Read every value below as a machine-learned estimate of what the stated method would give, not as a calculation or measurement. Some random noise has been added.

The ML-estimated HSE06 defect-defect binding energy for a defect pair in SiGe (F-43m) with a single P atom replacing Si next to P on the Si sublattice (remark: all defects neutral) is 0.90 eV.
This section concerns W on the Si sublattice and P substituting for Ge in adjacent positions in the SiGe lattice (remark: all defects neutral), whose defect-pair binding energy in ML-estimated HSE06 is 1.7 eV.
With exchange and correlation described by ML-estimated HSE06, the capture energy (drop in energy on adding one neutral interstitial to the neutral cluster) for the defect in Ge made by adding interstitial Cl to a vacancy decorated with two Al on adjacent substitutional sites is 3.61 eV.
Result for the nearest-neighbour pair of Mo at an interstitial site and Pt on the Ge sublattice in Ge (remark: all defects neutral), ML-estimated HSE06 level, pair binding energy: about 1.61 eV.
When substitutional F on the Si site with one S atom in an interstitial position as its nearest neighbour in Si is treated with ML-estimated HSE06, the neutral complex binding energy is 3.51 eV.
The ML-estimated HSE06 data give the binding energy (drop in energy from two distant neutral defects to one neutral pair) for the nearest-neighbour configuration of W on the Ge sublattice and Co at an interstitial site in SiGe, ordered as zinc blende (the real alloy is random) as 1.9 eV.
Property: neutral-state binding energy; system: the first-neighbour pair formed by Bi occupying one Ge site and Br substituting for Ge in SiGe, ordered as zinc blende (the real alloy is random); ML-estimated HSE06 value: 0.4 eV.
